compound & symmetry & case & method & remark & ionization potential (IP) [eV] \\
\hline
HoWB4 & Pbam & (211) surface, from the bulk band edges & ML-r2SCAN & 4f levels left out & 4.34 \\
rhombohedral MgSnF$_6$ (magnesium hexafluorostannate) & R$\bar{3}$ & (11$\bar{2}$0) surface plane, from the bulk band edges & ML-HSE06 & - & 12.06 \\
trigonal Bi$_2$BaO$_6$ & P$\bar{3}$1m & (10$\bar{1}$1) surface plane, from the bulk band edges & ML-HSE06 & - & 8.28 \\
tetragonal Sr$_2$ZnSi$_2$O$_7$ (strontium zinc silicate) & P$\bar{4}$2$_1$m & (201) surface plane, from the bulk band edges & ML-r2SCAN & - & 6.54 \\
monoclinic ZrFe$_4$O$_8$ & C2/m & (71$\bar{1}$) surface plane, from the bulk band edges & ML-HSE06 & - & 7.82 \\
cubic TaMgLaBaO$_6$ & F$\bar{4}$3m & (110) surface plane, from the bulk band edges & ML-HSE06 & - & 7.02 \\
Li5ScO4 & P2/m & (111) surface, from the bulk band edges & ML-HSE06 & - & 5.39 \\
RbNaLaTaO5 & P4/nmm & (104) surface, from the bulk band edges & ML-r2SCAN & - & 5.25 \\
rhombohedral TbNaSe$_2$ & R$\bar{3}$m & (10$\bar{1}$4) surface plane, from the bulk band edges & ML-r2SCAN+rVV10 & 4f levels left out & 5.26 \\
monoclinic Mg$_2$MnS$_2$O$_8$ & P2$_1$/c & (011) surface plane, from the bulk band edges & ML-r2SCAN+U & - & 7.20 \\
tetragonal Al$_2$CdTiAs$_4$ & I$\bar{4}$ & (112) surface plane, from the bulk band edges & ML-HSE06 & - & 5.53 \\
tetragonal SrSiN$_2$ & P4/mmm & (100) surface plane, from the bulk band edges & ML-HSE06 & - & 3.69 \\